Rough figures, taken from calculations and perturbed at random.

Approximate DFT-r2SCAN puts the segregation energy (from the interior of InP) for Sn_Ga or Sn_In at the In0.5Ga0.5As/InP(001) interface (impurity sheet density 0.72×10¹⁴ cm⁻²) at -0.21 eV.
Modelling Bi in place of N at the interface of In0.25Ga0.75N on GaN(0001) (2.85×10¹⁴ per cm²) with approximate DFT-HSE06, one finds that the segregation energy (from the interior of In0.25Ga0.75N) is 0.04 eV.
Modelling an interstitial fluorine atom at the interface of In0.5Al0.5As grown on (001)-oriented In0.5Ga0.5As (impurity sheet density 1.44×10¹⁴ cm⁻²) with approximate DFT-HSE06, one finds that the segregation energy (from the interior of In0.5Ga0.5As) is about -0.74 eV.
For Be_Ga or Be_In at the In0.5Ga0.5As/InP(001) interface (impurity sheet density 0.72×10¹⁴ cm⁻²), the segregation energy (from the interior of InP) at the approximate DFT-r2SCAN level of theory is -0.2 eV.
The predicted segregation energy (from the interior of Si0.5Ge0.5) for the Si0.5Ge0.5/Ge(001) heterojunction with H incorporated interstitially at the interface (impurity sheet density 1.55×10¹⁴ cm⁻²) (remark: the alloy is an ordered stand-in), using approximate DFT-r2SCAN, is about 0.02 eV.
The segregation energy (from the interior of In0.25Ga0.75N) for H as an interstitial at the interface of In0.25Ga0.75N on GaN(0001) (2.85×10¹⁴ per cm²), according to approximate DFT-r2SCAN, is 0.0 eV.
The value we adopt for the approximate DFT-r2SCAN segregation energy (from the interior of Ge) of In_Ge at the GaAs/Ge(001) heterointerface (impurity sheet density 0.78×10¹⁴ cm⁻²) is -0.7 eV.
